ML estimates for known or invented materials (not calculations).

* monoclinic NiGeTe3 in C2/m, monoclinic: ML-r2SCAN and r2SCAN+rVV10 electronic part of the polarisability (αel) 28.0 Å³ per formula unit
* HfMoO5 in C2/c: ML-HSE06 hybrid DFT electronic part of the polarisability (αel) 12.3 Å³ per formula unit